LiTl(SeO4)2 [No. 12] by ML-r²SCAN → isotopically pure average lattice thermal conductivity at room temperature (r2SCAN, BTE) 1.29 W/(m·K)
MoO3 [P21/m], interstitial H by ML-r²SCAN+rVV10 with HSE06 band edges (remark: further charges may be stable) → transition level ε(1+/0) measured from the VBM 2.45 eV
amorphous Si75Ga25 oxynitride with 32% N by ML-r²SCAN with HSE06's shift (remark: a learned potential made the glass; this method failed a lab check) → predicted Tauc optical gap 4.66 eV
FeNbO4 (ferric niobate) [No. 20] by ML-r²SCAN → total (electronic + ionic) dielectric constant 44.4
amorphous silicon yttrium scandium oxide (Si0.81Y0.12Sc0.07O1.905) by ML-r²SCAN (remark: a learned potential made the glass) → ΔE_form -3.05 eV per atom
bismuth aluminum oxide Bi3AlO6 [No. 36] by ML-r²SCAN → electronic contribution to the dielectric constant from r2SCAN 5.45
ScCrTeO6 [P-31c] by ML-r²SCAN → electron effective mass 1.77 mₑ
LaSbGeO6 [No. 198], temperature: 300 by ML-r²SCAN → isotopically pure average lattice thermal conductivity at room temperature (r2SCAN, BTE) 6.0 W/(m·K)
I4/mcm Ba3TiS5(001) covered by Pm-3m HfRu(100) by ML-r²SCAN+rVV10 with HSE06 band edges (remark: this method failed a lab check) → barrier height ΦBn 0.45 eV
barium rhodium tin germanide BaRhSnGe [No. 129] by ML-r²SCAN → predicted band-gap energy 0.00 eV
NbIr3 on InAlP2(110) by ML-r²SCAN with HSE06 band edges (remark: this method failed a lab check) → barrier height ΦBn 1.00 eV
LiVO2(OH)2 [No. 1] by ML-r²SCAN → bulk modulus 35.9 GPa